Task: estimate the ML-r2SCAN+rVV10 result for WGe$_{2}$S$_{6}$ (P3m1, #156).
Answer: estimated band gap 0.3 eV

Q: What does ML-r2SCAN+U give for V$_\text{Ni}^{×}$ in SiNi$_{4}$Te$_{2}$O$_{10}$ (R$\bar{3}$c, #167) (Ni-rich)?
A: The formation energy is 4.1 eV.